Estimates for ideal, clean interfaces

Crystal	Theory	Remark	Result
Cmcm YGe3(001) on P-6m2 TaN(10-10)	ML-predicted r2SCAN+rVV10	-	ideal work of separation (W$_{sep}$) 1.39 J m⁻²
C2/m NbTe2(20-1) on Fm-3m NaF(100)	ML-predicted r2SCAN+rVV10	this method failed a lab check: work of separation	ideal work of separation (W$_{sep}$) 0.26 J m⁻²
P21/m HfS3(001) on R-3m RbTbS2(10-14)	ML-predicted r2SCAN+rVV10	-	ideal work of separation (W$_{sep}$) 0.29 J m⁻²
film of CsCl-type VTc(111) on hexagonal V$_{2}$AlC(0001)	ML-predicted r2SCAN+rVV10	-	ideal work of separation (W$_{sep}$) 4.99 J m⁻²
film of cubic YIr$_{2}$(100) on cubic TiPtGe(100)	ML-predicted r2SCAN+rVV10	this method failed a lab check: work of separation	ideal work of separation (W$_{sep}$) 3.5 J m⁻²
Cmcm Pd3S(111) on F-43m GaN(110)	ML-predicted r2SCAN+rVV10	this method failed a lab check: work of separation	ideal work of separation (W$_{sep}$) 2.03 J m⁻²
P63/mmc WB2(0001) on Fm-3m Rh(100)	ML-predicted r2SCAN+rVV10	-	ideal work of separation (W$_{sep}$) 6.45 J m⁻²
film of B2 ThTe(100) on cubic ScPt$_{3}$(100)	ML-predicted r2SCAN+rVV10	-	ideal work of separation (W$_{sep}$) 5.7 J m⁻²
MoB(110)–Pt(111) interface	ML-predicted r2SCAN+rVV10	this method has passed no lab check, and failed one on pairs that react	separation work 4.34 J m⁻²
Al-terminated Ti$_{3}$AlC$_{2}$(0001)–La(001) interface	ML-predicted r2SCAN+rVV10	this method has passed no lab check, and failed one on pairs that react	separation work 2.22 J m⁻²
film of full-Heusler Co$_{2}$FeAl(110) on orthorhombic Ir$_{2}$Si(100)	ML-predicted r2SCAN+rVV10	-	ideal work of separation (W$_{sep}$) 3.98 J m⁻²
film of orthorhombic Ba$_{2}$ZnAs$_{2}$(010) on zircon-type YVO$_{4}$(100)	ML-predicted r2SCAN+rVV10	-	ideal work of separation (W$_{sep}$) 0.71 J m⁻²
film of hexagonal Mg(10-10) on cubic SrTl(110)	ML-predicted r2SCAN+rVV10	-	ideal work of separation (W$_{sep}$) 1.22 J m⁻²
film of H-phase Ti$_{2}$AlN(0001) on rhombohedral LaAlO$_{3}$(10-14)	ML-predicted r2SCAN+rVV10	this method failed a lab check: work of separation	ideal work of separation (W$_{sep}$) 2.25 J m⁻²
Fddd TiSi2(001) on Fm-3m CaSe(100)	ML-predicted r2SCAN+rVV10	this method failed a lab check: work of separation	ideal work of separation (W$_{sep}$) 0.96 J m⁻²
film of hexagonal NdGa$_{2}$(10-11) on hexagonal ZnO(0001)A	ML-predicted r2SCAN+rVV10	this method failed a lab check: work of separation	ideal work of separation (W$_{sep}$) 2.73 J m⁻²
film of cubic Mg$_{2}$Sn(110) on orthorhombic Rb$_{2}$PtS$_{2}$(001)	ML-predicted r2SCAN+rVV10	-	ideal work of separation (W$_{sep}$) 0.28 J m⁻²
film of hexagonal AlN(0001)A on rhombohedral MoS$_{2}$(0001)	ML-predicted r2SCAN+rVV10	-	ideal work of separation (W$_{sep}$) 0.63 J m⁻²
film of B2 PrCd(111) on t-ZrO$_{2}$(001)	ML-predicted r2SCAN+rVV10	this method failed a lab check: work of separation	ideal work of separation (W$_{sep}$) 1.34 J m⁻²
film of cubic Laves phase YRh$_{2}$(100) on CaCu5-type ThIr$_{5}$(10-10)	ML-predicted r2SCAN+rVV10	-	ideal work of separation (W$_{sep}$) 3.97 J m⁻²
film of anti-ThCr2Si2-type La$_{2}$BiO$_{2}$(103) on TaN(11-20) (P-62m)	ML-predicted r2SCAN+rVV10	-	ideal work of separation (W$_{sep}$) 1.45 J m⁻²
film of B1 ThSe(100) on spinel ZnCr$_{2}$O$_{4}$(100)	ML-predicted r2SCAN+rVV10	this method failed a lab check: work of separation	ideal work of separation (W$_{sep}$) 3.29 J m⁻²
film of cubic Laves phase MgCu$_{2}$(111) on tetragonal Ca$_{3}$BN$_{3}$(110)	ML-predicted r2SCAN+rVV10	this method failed a lab check: work of separation	ideal work of separation (W$_{sep}$) 1.67 J m⁻²
film of orthorhombic Pd$_{3}$S(001) on tetragonal TiGa$_{3}$(101)	ML-predicted r2SCAN+rVV10	-	ideal work of separation (W$_{sep}$) 3.12 J m⁻²